Estimates from a network trained on simulations for known or invented materials:

We ran ML-DFT-r2SCAN on K4Zn3O5 (C2/c) and found that its maximum phonon wavenumber is 602 cm⁻¹. When ZnSc₂S₄ (P4̄n2) is calculated with ML-DFT-r2SCAN, the maximum phonon wavenumber is 403 cm⁻¹.